Estimates for ideal, clean interfaces

Cu(111) (Fm-3m)/Bi(01-12) (R-3m)
functional: surrogate r2SCAN+rVV10
interfacial work of separation: 1.74 J/m2